Estimated by a model fitted to DFT

orthorhombic Ag₂SeO₄ (001)/orthorhombic TcP₃ (100) junction; estimated r²SCAN+rVV10; W_sep: 1.65 J/m2
cubic NbN (100)/face-centered cubic Pt (100) junction; estimated r²SCAN+rVV10; W_sep: 3.82 J/m2
monoclinic TiO (201̄)/face-centered cubic Rh (110) junction; estimated r²SCAN+rVV10; W_sep: 4.12 J/m2
C49 ZrSi₂ (001)/β-Co (111) junction; estimated r²SCAN+rVV10; W_sep: 3.64 J/m2
I41/amd Sn(101) on Pm-3m PrB6(111); estimated r²SCAN+rVV10; W_sep: 0.99 J/m2
face-centered cubic Pt (111)/orthorhombic Nb₃B₄ (101) junction; estimated r²SCAN+rVV10; W_sep: 5.23 J/m2
Pm-3m TiRu(110) on Im-3m Li(100); estimated r²SCAN+rVV10; W_sep: 2.17 J/m2
cubic Cu₃Au (100)/orthorhombic Pb₂OClF (010) junction; estimated r²SCAN+rVV10 (remark: this method failed a lab check: work of separation); W_sep: 0.65 J/m2
NaCl-type TbAs (100)/tetragonal Sn (101) junction; estimated r²SCAN+rVV10; W_sep: 0.82 J/m2
Pm-3m YPt3(111) on Fm-3m VN(100); estimated r²SCAN+rVV10; W_sep: 2.22 J/m2
cubic Co₂MnSi (111)/cubic V₃Sn (110) junction; estimated r²SCAN+rVV10; W_sep: 5.54 J/m2
monoclinic Ir₄Si₅ (001)/tetragonal CuAu (001) junction; estimated r²SCAN+rVV10; W_sep: 3.74 J/m2
Cmce Ga(001) on Pnma CuSbS2(001); estimated r²SCAN+rVV10 (remark: this method failed a lab check: work of separation); W_sep: 0.57 J/m2
tetragonal CuMnAs (001)/rhombohedral Y₂C (101̄4) junction; estimated r²SCAN+rVV10; W_sep: 2.62 J/m2
B2 TlCl (110)/cubic RbBr (100) junction; estimated r²SCAN+rVV10; W_sep: 0.27 J/m2
F-43m LiAlSi(110) on Fd-3m Ca2Ta2O7(110); estimated r²SCAN+rVV10; W_sep: 0.74 J/m2
B2 SmRh (110)/trigonal GeO₂ (011̄1) junction; estimated r²SCAN+rVV10 (remark: this method failed a lab check: work of separation); W_sep: 3.09 J/m2
L12 VRh₃ (110)/cubic CuCl (110) junction; estimated r²SCAN+rVV10 (remark: this method failed a lab check: work of separation); W_sep: 2.45 J/m2
L12 TmIn₃ (110)/cubic KMgF₃ (110) junction; estimated r²SCAN+rVV10 (remark: this method failed a lab check: work of separation); W_sep: 0.89 J/m2
tetragonal Mn₂Au (103)/cubic ZrRu (110) junction; estimated r²SCAN+rVV10; W_sep: 3.43 J/m2
cubic Cu₃TaSe₄ (100)/cubic ZnGa₂O₄ (100) junction; estimated r²SCAN+rVV10; W_sep: 1.21 J/m2
orthorhombic Ir₂Si (100)/cubic CoSi₂ (110) junction; estimated r²SCAN+rVV10; W_sep: 4.42 J/m2
α-W (111)/cubic CdSe (111)A junction; estimated r²SCAN+rVV10 (remark: this method failed a lab check: work of separation); W_sep: 2.26 J/m2
orthorhombic Y₃Ge₅ (010)/α-Al (100) junction; estimated r²SCAN+rVV10; W_sep: 1.62 J/m2